Approximate values: calculated results with some random noise added.

We consider the Ge/Si0.25Ge0.75(001) heterojunction with an interfacial Ge or Si atom replaced by C (incorporated dose: 1.59x10^14 at/cm2) (remark: the alloy is an ordered stand-in), for which the approximate r²SCAN ΔE vs. main interface site (Ge site, Ge interior) is 0.1 eV.
The approximate r2SCAN+rVV10 with HSE06 band edges value of the VBM of BaTiO3 relative to Ca2PI for a rhombohedral BaTiO3(11-20)/rhombohedral Ca2PI(10-14) junction is about -2.94 eV.
The entry for the β-Al1.5In0.25Ga0.25O3/β-Al0.75Ga1.25O3 heterojunction grown on β-Ga2O3(−201) (remark: this method failed a lab check: barrier for holes) records the approximate dielectric-dependent hybrid with spin–orbit coupling VBM of β-Al1.5In0.25Ga0.25O3 relative to β-Al0.75Ga1.25O3 as 0.00 eV.
The E_b for E_F at the VBM (isolated defects minus complex) for the Si_In–Sn_In complex in cubic InP (F-43m, no. 216), according to approximate HSE, is -0.7 eV.
For Te in Ru at 400 K, the lowest site segregation energy ΔE_seg expected from approximate r²SCAN is about -1.36 eV.
For amorphous Sm0.9Sr0.1O0.88N0.38 on GaN (remark: a learned potential made the glass; this method failed a lab check: barrier for electrons; 4f levels left out), the electron injection barrier at the approximate r2SCAN with hybrid band edges level of theory is about 0.51 eV.
Question: For vacancy-mediated zirconium diffusion on the gallium sublattice in β-Ga2O3 (q=-2) (remark: r2SCAN's barrier changed by -0.36 eV from the smaller supercell to the larger, so it may not be converged in the cell's size), what is the highest saddle-point energy for solute jumps in approximate HSE? Answer: 2.43 eV.
The predicted metastable (3−/2−) charge transition level below the CBM for the N_O–V_La complex in rhombohedral perovskite AlLaO3, using approximate HSE, is about 3.93 eV.
The entry for As substituting for Si in atomic layer 1 of the interface between amorphous Mo0.33Si0.67 and Si (site 1, coordinated by 1 Mo and 4 Si, sample 1) records the approximate HSE06 with spin–orbit coupling n-SBH change as 0.0 eV.
The approximate PBE0 functional places the (+/2+) charge transition level above the VBM for the Li_Be–V_Be complex in wurtzite BeO (remark: Li_Be–v_Be(+2) can rearrange into a lower defect; the host may rearrange around Li_Be–v_Be(+2); Li_Be–v_Be(+1) can rearrange into a lower defect; Li_Be–v_Be can rearrange into a lower defect) at about 0.44 eV.
For the E(solute at interface) − E(solute in bulk In0.5Ga0.5As) for As- or P-site C at the In0.5Ga0.5As-on-InP(001) interface (incorporated dose: 1.43x10^14 at/cm2), the approximate HSE value is 0.15 eV.
Here the CBM of Si0.21875Ge0.78125 relative to Ge for the Ge/Si0.21875Ge0.78125 heterojunction grown on Si0.3125Ge0.6875(001) is given by approximate HSE06 with spin–orbit coupling as about -0.02 eV.
Result for Sn substituting for Si in atomic layer 1 of the interface between amorphous Ti0.50Si0.50 and Si (site 2, coordinated by 2 Ti and 2 Si, sample 10), approximate r2SCAN (Ansatz, on VASP's structure, spin orbit: False) level, n-SBH change: about -0.1 eV.
With exchange and correlation described by approximate r2SCAN with HSE06 band edges, the electron Schottky barrier for the Er3Si5/Si(110) metal-semiconductor junction (remark: 4f levels left out) is about 0.92 eV.
Within the approximate HSE approximation, the (2+/4+) charge transition level above the VBM for the F_C–P_C complex in 4H-CSi (P6_3mc, no. 186) (remark: F_C–P_C(+4) may not be converged) takes the value 0.50 eV.
